According to ML-r²SCAN, Hf3NbSn2C2 (space group P3m1) has an estimated SOC-corrected band gap of 0.0 eV. At the ML-HSE level, Pd3Ge2 (space group Ibam, #72) shows an estimated SOC-corrected band gap of 0.0 eV. According to ML-HSE, Ce(SO4)2 (space group C2/m, #12) has an estimated SOC-corrected band gap of 2.7 eV. At the ML-r²SCAN+U level, Ag4CoBiO5 (space group Cmcm, #63) shows an estimated SOC-corrected band gap of 1.0 eV.